# ML estimates for real and hypothetical materials

With ML-r2SCAN+rVV10 with HSE06 band edges, we obtain for the tetragonal LaOCl (001)/cubic LaN (100) heterojunction a valence offset (film less substrate) of -4.36 eV.
With ML-r2SCAN+rVV10 with HSE06 band edges, we obtain for Pnma La2TiO5(100) on Pnma Sr2Ge(100) a valence offset (film less substrate) of -4.20 eV.
Calculations on Fm-3m CdF2(111) on C2/c Lu2SiO5(20-1) with ML-r2SCAN+rVV10 with HSE06 band edges yield a valence offset (film less substrate) of -2.10 eV.
With ML-r2SCAN+rVV10 with HSE06 band edges, we obtain for Fm-3m NaF(100) on Fd-3m La2Sn2O7(100) a valence offset (film less substrate) of -2.78 eV.
With ML-r2SCAN+rVV10 with HSE06 band edges, we obtain for the cubic CdF₂ (111)/tetragonal PrSF (001) heterojunction, fit 2 (remark: 4f levels left out) a valence offset (film less substrate) of -3.22 eV.
Calculations on the tetragonal ZnAl₂Se₄ (100)/orthorhombic Bi (010) heterojunction with ML-r2SCAN+rVV10 with HSE06 band edges yield a valence offset (film less substrate) of -2.45 eV.
Calculations on the cubic LiAlSi (110)/rhombohedral Ga₇Te₁₀ (011̄2) heterojunction with ML-r2SCAN+rVV10 with HSE06 band edges yield a valence offset (film less substrate) of 0.68 eV.
Calculations on the orthorhombic RuAs₂ (010)/tetragonal SnO₂ (110) heterojunction with ML-r2SCAN+rVV10 with HSE06 band edges yield a valence offset (film less substrate) of 2.17 eV.
With ML-r2SCAN+rVV10 with HSE06 band edges, we obtain for the monoclinic LaNbO₄ (221̄)/cubic GaAs (111)A heterojunction, fit 2 a valence offset (film less substrate) of -3.89 eV.
Calculations on the cubic Li₂O (111)/trigonal BaMg₂Bi₂ (0001) heterojunction, fit 2 with ML-r2SCAN+rVV10 with HSE06 band edges yield a valence offset (film less substrate) of -3.35 eV.
With ML-r2SCAN+rVV10 with HSE06 band edges, we obtain for the orthorhombic Bi₂GeO₅ (110)/cubic BaSnO₃ (110) heterojunction, fit 2 a valence offset (film less substrate) of 0.63 eV.
With ML-r2SCAN+rVV10 with HSE06 band edges, we obtain for the cubic CsF (100)/hexagonal BeO (101̄0) heterojunction a valence offset (film less substrate) of -1.02 eV.